Estimated by a model fitted to DFT

* GaP (F-43m), W migration by the vacancy mechanism, zinc-blende, on Ga's site, paired with a vacancy of Ga, charge -2: surrogate r2SCAN migration barrier 2.44 eV
* monoclinic zirconia, interstitial Pd (Pd_{i}) diffusion, q=+1: estimated r2SCAN migration barrier 2.74 eV
* zinc telluride, diffusion of Te-site I via Te vacancies, q=+1: ML-predicted r2SCAN migration barrier 2.02 eV
* rhombohedral lanthanum aluminate, interstitial Cd (Cd_{i}) diffusion, q=0: ML-HSE06 migration barrier 0.9 eV